Surrogate-model predictions for possibly hypothetical materials (not simulated directly):

monoclinic Ca₂Mn₂F₇ (space group C2/m, monoclinic) was studied in ML-r2SCAN+U+rVV10 shifted to the HSE06 gap, where its double refraction for 589 nm light equals 0.0196.

Within ML-DFT (r2SCAN), Zr2RuPdSb2 (space group I-42d) is found to have a vibrational free energy at 50 K of 29.9 meV/atom.

monoclinic Na₆Zn₃Po₆Kr₂ (space group P2₁/c, monoclinic) was studied in ML-hybrid DFT (HSE06), where its electronic polarizability α_e equals 66.0 Å³ per formula unit.

monoclinic Y₆AuSe₅ (space group C2/m, monoclinic) was studied in ML-r2SCAN+rVV10, where its elastic stiffness C13 equals 55 GPa.

Within ML-DFT (r2SCAN), KAc(TeO3)2 (space group Pnma) is found to have an electron mass parallel to the c-axis of 2.42 mₑ.

monoclinic Ca₂Mg₃Ga₃Ni₄Ir₂ (space group Cm, monoclinic) was studied in ML-DFT (r2SCAN), where its absorption cross section per unit volume of a small sphere in water from 400 to 700 nm equals 20.4 μm²/μm³.

Within ML-DFT (r2SCAN), Ta6V9CuPd9 (space group P4/mmm) is found to have a bulk resistivity times mean free path along the axis where the product is largest of 37.2 ×10⁻¹⁶ Ω m².

Within ML-DFT (r2SCAN), La3Li (space group Immm) is found to have an absorption cross section per unit volume of a small sphere in water from 400 to 700 nm of 16.7 μm²/μm³.